Surrogate-model predictions

Within ML-predicted HSE06, the nearest-neighbour pair of Na substituting for Si and Na at an interstitial site in β-Si3N4 (remark: shallow levels aren't counted) is found to have a E_C − ε(0/-1) of 4.29 eV.
Within ML-estimated HSE06, P on Zn's site next to a vacancy of Zn in wurtzite ZnO (P63mc) (remark: shallow levels aren't counted) is found to have a charge transition level (+2/+1) below the conduction band minimum of 2.33 eV.